amorphous La53Lu47 oxynitride with 13% N by ML-r2SCAN+rVV10 (remark: a learned potential made the glass) → density 7.51 g/cm³
a-SiO₂/(Be,Ge)O_x/a-HfO₂ (Be:Ge = 50:50 in the interlayer) by ML-DFT (r2SCAN) (remark: a learned potential made the glass; this method failed a lab check; the HfO2 is largely crystalline) → threshold shift 0.089 V
Rb₂TeCl₆ (rubidium hexachlorotellurate) (Fm3̄m, no. 225), (111) surface plane, from the bulk band edges by ML-r2SCAN+rVV10 → ionization potential 6.16 eV
NaN (Pnma, no. 62) by ML-r2SCAN, quasi-harmonic to first order → mean linear thermal expansion at 300 K by r2SCAN 30.9 10⁻⁶/K
a-Ge₃₄As₇Se₅₉ by an ML model of a learned potential → density 4.28 g/cm³
In2AlPS3 (P1), Cr on Al's site by ML-r2SCAN+rVV10 with HSE06 band edges (remark: further charges may be stable) → transition level above valence band (0/-1) 1.75 eV
Cd₅SnAs₂S₄ (P4̄m2, no. 115), (100) surface plane by ML-DFT (r2SCAN) → surface energy 0.47 J/m2
a-Si₀.₄₅Ga₀.₄₅La₀.₁O₀.₈₈₁N₀.₅₆₃ by ML-r2SCAN+rVV10 (remark: a learned potential made the glass) → formation energy -1.94 eV/atom
YHf5 (P-62m) by ML-DFT (r2SCAN) → bulk modulus 95 GPa
FeAg₂N₃O₉ (R3̄, no. 148) by ML-hybrid DFT (HSE06) → predicted band gap 2.94 eV
In₀.₁₈₇₅Al₀.₀₆₂₅Ga₀.₇₅As/In₀.₀₆₂₅Al₀.₃₁₂₅Ga₀.₆₂₅As heterostructure, pseudomorphic on GaSb(110) by ML-HSE06 + SOC (remark: this method failed a lab check) → hole barrier from the first layer into the second 0.08 eV
amorphous 61.1SiO₂–27.8Al₂O₃–11.1Ta₂O₅ (mol%) by ML-r2SCAN with HSE06's shift (remark: a learned potential made the glass; this method failed a lab check) → predicted Tauc gap 5.29 eV
Li₂BaSi (P4̄3m, no. 215), Ba_Li center by ML-hybrid DFT (HSE06) (remark: further charges may be stable) → transition level above valence band (+1/0) 0.48 eV
Ru₄ON (I4₁md, no. 109), (101) surface plane by ML-DFT (r2SCAN) → adsorption energy of H by r2SCAN -0.90 eV
LaAgTe2 (Amm2) by ML-r2SCAN+rVV10 → predicted band gap 0.00 eV
Ag₂HgGeSe₃S (Cm, no. 8) by ML-HSE06 with spin-orbit coupling → predicted band gap 0.72 eV
RaBa(O2)2 (Pnma) by ML-r2SCAN+rVV10 → formation energy -2.08 eV/atom
PtSn(101̄0) (P6₃/mmc) contact to Cs₂ZrCl₆(111) (Fm3̄m) by ML-r2SCAN+rVV10 with HSE06 band edges (remark: this method failed a lab check) → electron barrier 1.12 eV
monolayer SnO on Al(110) by ML-r2SCAN+rVV10 with HSE06 band edges (remark: this method failed a lab check) → electron barrier 1.63 eV
GaAgI₂ (C2/m, no. 12) by ML-DFT (r2SCAN) → predicted band gap 1.95 eV
RuZn₃ on In₂AsP(001) by ML-DFT (r2SCAN) → interface energy 0.77 J/m²
In6Te2Se (P21/c) by ML-DFT (r2SCAN) → predicted band gap 0.00 eV
Na₂ZnH₄ (I4/mmm, no. 139) by ML-DFT (r2SCAN) → electron effective mass 0.49 m_e
CdS0.375Te0.625/MgSe0.3125Te0.6875 on CdTe(001) by ML-HSE06 + SOC (remark: this method failed a lab check) → hole barrier from the first layer into the second 0.50 eV